Surrogate-model predictions

Pt(111) (Fm-3m)/BeTe(110) (F-43m) by estimated r²SCAN+rVV10 (remark: this method failed a lab check: work of separation) => work of separation 1.98 J/m2
Rh2S3(100) (Pbcn)/InN(11-20) (P63mc) by estimated r²SCAN+rVV10 => work of separation 1.8 J/m2
TiAl(101)/LiAlO2(100) interface by estimated r²SCAN+rVV10 (remark: this method failed a lab check: a work of adhesion's change between two substrates) => work of separation 0.81 J/m2
TaTe2(20-1) (C2/m)/Ta(100) (Im-3m) by estimated r²SCAN+rVV10 => work of separation 2.25 J/m2
Pm-3m SmRh(110) on C2/m BaBiO3(10-1) by estimated r²SCAN+rVV10 (remark: this method failed a lab check: work of separation) => work of separation 3.4 J/m2
TaMoN(001) (P4/nmm)/HoAs(100) (Fm-3m) by estimated r²SCAN+rVV10 => work of separation 1.24 J/m2
MgAu(100) (Pm-3m)/ZrSi2(021) (Cmcm) by estimated r²SCAN+rVV10 => work of separation 2.16 J/m2
Re(0001)/CoSi(001) interface by estimated r²SCAN+rVV10 (remark: this method has passed no lab check, and failed one on pairs that react) => work of separation 4.3 J/m2
Ni3Si(100) (Pm-3m)/C(110) (Fd-3m) by estimated r²SCAN+rVV10 (remark: this method failed a lab check: work of separation) => work of separation 5.1 J/m2
Fd-3m MgIn2S4(100) on P4/nmm Ba2OTe(001) by estimated r²SCAN+rVV10 => work of separation 0.57 J/m2
C2/m NbAs2(20-1) on Pm-3m Ti3AlN(100) by estimated r²SCAN+rVV10 => work of separation 2.74 J/m2
HfO2(010) (Pbca)/K2Se(110) (Fm-3m) by estimated r²SCAN+rVV10 => work of separation 0.89 J/m2
Ti2O(01-11) (P-3m1)/Ti2O3(11-20) (R-3c) by estimated r²SCAN+rVV10 => work of separation 2.53 J/m2
CuSe2(010) (Pnnm)/AgAlTe2(110) (I-42d) by estimated r²SCAN+rVV10 (remark: this method failed a lab check: work of separation) => work of separation 0.28 J/m2
Y(0001)/Nb2C(0001) interface by estimated r²SCAN+rVV10 (remark: this method has passed no lab check, and failed one on pairs that react) => work of separation 3.43 J/m2
NiBr2(0001) (R-3m)/Sr4P2O(101) (I4/mmm) by estimated r²SCAN+rVV10 => work of separation 0.48 J/m2
ZrB2(0001) (P6/mmm)/Ta3B2(100) (P4/mbm) by estimated r²SCAN+rVV10 => work of separation 5.47 J/m2
NiAl(110)/V2O5(001) interface by estimated r²SCAN+rVV10 (remark: this method failed a lab check: a work of adhesion's change between two substrates) => work of separation 1.36 J/m2
Ba(110)/LiGaO2(010) interface by estimated r²SCAN+rVV10 (remark: this method failed a lab check: a work of adhesion's change between two substrates) => work of separation 1.68 J/m2
Y(0001)/tetragonal zirconia-type ZrO2(101) interface by estimated r²SCAN+rVV10 (remark: this method failed a lab check: a work of adhesion's change between two substrates) => work of separation 2.07 J/m2
PtSn2(111) (Fm-3m)/BaSnO3(100) (Pm-3m) by estimated r²SCAN+rVV10 (remark: this method failed a lab check: work of separation) => work of separation 1.14 J/m2
Sc(0001) on NaCl(110) (rock salt structure) by estimated r²SCAN+rVV10 (remark: this method failed a lab check: a work of adhesion's change between two substrates) => work of separation 0.88 J/m2
I4/mcm Cr5B3(112) on P63/mmc Co(0001) by estimated r²SCAN+rVV10 => work of separation 4.97 J/m2
LaPd3(110) (Pm-3m)/RbSmS2(10-14) (R-3m) by estimated r²SCAN+rVV10 (remark: this method failed a lab check: work of separation) => work of separation 1.46 J/m2
Gd2BiO2(001) (I4/mmm)/Ni3Sn4(100) (C2/m) by estimated r²SCAN+rVV10 => work of separation 2.32 J/m2
TiGa3(101) (I4/mmm)/WS2(0001) (P63/mmc) by estimated r²SCAN+rVV10 (remark: this method failed a lab check: work of separation) => work of separation 0.47 J/m2
WC(10-10) (P-6m2)/BaNb4O6(100) (P4/mmm) by estimated r²SCAN+rVV10 => work of separation 4.87 J/m2
TiSi(001) (Pnma)/TiSi2(010) (Fddd) by estimated r²SCAN+rVV10 => work of separation 2.48 J/m2
V2AlC(0001) (P63/mmc)/Hf5Te4(110) (I4/m) by estimated r²SCAN+rVV10 => work of separation 2.66 J/m2
La3TaO7(100) (Cmcm)/CdP2(110) (Pna21) by estimated r²SCAN+rVV10 => work of separation 1.11 J/m2
NbIr(101) (P4/mmm)/MnPt(110) (P4/mmm) by estimated r²SCAN+rVV10 => work of separation 4.08 J/m2
Hf2Si(001) (I4/mcm)/Cu2GeSe3(010) (Cc) by estimated r²SCAN+rVV10 (remark: this method failed a lab check: work of separation) => work of separation 3.22 J/m2